Read every value below as a machine-learned estimate of what the stated method would give, not as a calculation or measurement. Some random noise has been added.

The work of separation after relaxation for CuAu(101) deposited over Al at an areal density of 5.5 nm^-2 on TaB(111) (CrB structure) (remark: not checked against measurements), according to surrogate r2SCAN, is 2.48 J/m².
The relaxed separation work obtained with surrogate r2SCAN+rVV10 for the NiAl(110)/BeAl2O4(100) (olivine structure) stack with 3/4 ML of O between the layers (remark: this method failed a lab check: a work of adhesion's change between two substrates) is about 1.9 J/m².
Our surrogate r2SCAN+rVV10 estimate of the relaxed separation work for Cu(001) in contact with rock salt-type ZrC(110) across an interface containing 1.4e15 C atoms per square centimetre (remark: this method has passed no lab check, and failed one on pairs that react) is 1.88 J/m2.
For Bi(0001)/Ta-ended Ta2AlC(0001) (211 MAX structure) with N at a coverage of 0.86 ML between film and substrate (remark: this method has passed no lab check, and failed one on pairs that react), the relaxed separation work at the surrogate r2SCAN+rVV10 level of theory is about 1.0 J/m2.
At the surrogate r2SCAN+rVV10 level, the work of separation (relaxed separated slabs minus the joined interface, per unit area, with the impurity on its preferred side) for an interface holding C at an areal density of 13.0 nm^-2 between Cu(111) and Sc-ended aluminium diboride-type ScB2(0001) (remark: this method has passed no lab check, and failed one on pairs that react) is 2.5 J/m².
For the Pb(111)/V-ended V2AlC(0001) (211 MAX structure) interface after the addition of H at an areal density of 10.7 nm^-2 (remark: not checked against measurements), the surrogate r2SCAN interfacial work of separation (both surfaces relaxed, impurity retained by the one that binds it more strongly) is 1.0 J/m2.
Density functional theory with surrogate r2SCAN+rVV10 puts the relaxed separation work for TiAl(101) on TaB(111) (CrB structure) with 0.38 ML of Mg between them (remark: this method has passed no lab check, and failed one on pairs that react) at 1.86 J/m².
The relaxed adhesion energy (work per area to split the interface, minimized over which surface keeps the impurity) that surrogate r2SCAN assigns to a film of Rh(111) on CaCO3(10-14) (calcite structure) with 10.0 atoms of P per square nanometre at the interface (remark: not checked against measurements) is about 0.11 J/m².
What does surrogate r2SCAN give for the work of separation of TiAl(101) on HfO2(-111) (baddeleyite structure) with B at an areal density of 9.9 nm^-2 between them (remark: not checked against measurements)? 1.0 J/m².
The table lists the surrogate r2SCAN relaxed work of separation (impurity left on the energetically preferred surface) for Pt3Sn(111) on rock salt-type TiC(001) with Cl at 0.15 monolayer coverage where the two meet (remark: not checked against measurements) as about 0.8 J/m2.
